Surrogate-model predictions

crystal  symmetry  system  theory  remark  result
SiC  F-43m  vacancy-assisted Bi on Si sites (with V_Si), q = +1, 3C  ML-estimated HSE06  -  migration enthalpy 7.03 eV
monoclinic HfO2  P21/c  nearest-neighbour configuration of Lu at a site normally held by Hf and Re at a site normally held by Hf  ML-predicted HSE06  -  defect-pair binding energy for Lu_Hf(-1) + Re_Hf(+1) → Lu_Hf–Re_Hf(0) 0.31 eV
monoclinic ZrO2  -  nearest-neighbour configuration of Se occupying one O site and a single Cl atom replacing O  ML-predicted HSE06  -  binding energy for all-neutral constituents 0.41 eV
SiGe, ordered as zinc blende (the real alloy is random)  -  O on Ge's site next to Sn on Si's site  ML-HSE06  shallow levels aren't counted  E(+2/+1) − E_VBM 0.15 eV
cubic Sc2O3  Ia-3  complex of an extra K atom between lattice sites and La substituting for Sc at nearest-neighbour separation  ML-HSE06  shallow levels aren't counted  transition level above valence band (+2/+1) 0.28 eV
α-quartz SiO2  -  complex of one I atom in place of a host O atom and the O vacancy at nearest-neighbour separation  surrogate HSE06  -  energy lowering upon pairing, I_O(+1) + v_O(+2) → I_O–v_O(+3) -0.4 eV
argutite (GeO2)  -  Sn on Ge's site next to interstitial Co  estimated HSE06  -  binding energy of the complex formed via Sn_Ge(0) + Co_i(+3) → Sn_Ge–Co_i(+3) -0.02 eV
rhombohedral YOF  -  Ru on interstitial sites in charge state +3  ML-r2SCAN  -  migration barrier 2.51 eV
wurtzite ZnO  -  -2 state of O-site C with an adjacent O vacancy  estimated HSE06  -  hopping barrier for long-range diffusion 2.86 eV
HfSiO4  I41/amd  substitutional Mo on the Si site and the Ta-on-Si substitution side by side  estimated HSE06  shallow levels aren't counted  ε(+1/0) above the valence band maximum 5.12 eV
β-Ga2O3  C2/m  N_O substitution paired with interstitial F  ML-HSE06  shallow levels aren't counted  ε(0/-1) − E_V 2.58 eV
crystalline InGaZnO4, with Ga and Zn ordered in rows  -  Si_Ga substitution paired with a Be interstitial  ML-estimated HSE06  -  binding energy with pair and constituents neutral -0.57 eV
HfZrO4  Pc  1NN complex of interstitial Cr with the C_i defect, an ordered alloy  surrogate HSE06  shallow levels aren't counted  +8/+7 charge-state transition energy above the VBM 0.79 eV
TiO2  I41/amd  +2 state of Te_O with a neighbouring V_O, anatase  ML-estimated r2SCAN  -  long-range migration barrier 2.41 eV
Al2O3  C2/m  vacancy-mediated Ta diffusion, θ-phase, on Al's site, paired with a vacancy of Al, charge -2  ML-HSE06  -  energy barrier for diffusion (excluding formation) 2.71 eV
2H-AlN  -  Fe on Al's site next to O on N's site  ML-predicted HSE06  -  binding energy with pair and constituents neutral 3.11 eV
diamond cubic Si  Fd-3m  extra, interstitial Si atom beside a Na interstitial  surrogate HSE06  -  binding energy of the complex formed via Na_i(+1) + Si_i(-1) → Na_i–Si_i(0) 1.01 eV
hexagonal La2O3  P-3m1  substitutional hafnium on the lanthanum sublattice next to interstitial nitrogen  ML-HSE06  -  pair binding energy at total charge -1 0.7 eV
germanium  -  complex of Ag in place of one Ge atom and a Be_Ge substitution  surrogate HSE06  -  E_B (neutral) 0.77 eV
rutile SnO2  -  Hf on Sn's site next to S on O's site  ML-HSE06  -  energy gain upon Hf_Sn(0) + S_O(+4) → Hf_Sn–S_O(+4) 0.53 eV
2H-MoS2  P63/mmc  interstitial Mn atom in the first coordination shell of an extra Cr atom between lattice sites  ML-predicted HSE06  shallow levels aren't counted  +1/0 ionization level above the VBM 1.37 eV
ZrSiO4  I41/amd  complex of boron replacing a silicon atom and a tellurium atom occupying an oxygen site  ML-HSE06  -  reaction energy gain for B_Si(-1) + Te_O(0) → B_Si–Te_O(-1) 1.04 eV
AlAs  -  interstitially diffusing P carrying total charge 0, zinc-blende  ML-predicted r2SCAN  -  migration barrier 1.02 eV
bixbyite In2O3  -  fluorine on the oxygen site adjacent to a vanadium interstitial defect  estimated HSE06  -  binding energy (positive if they attract) (F_O(+1) + vanadium_i(+2) → F_O–vanadium_i(+3)) -0.7 eV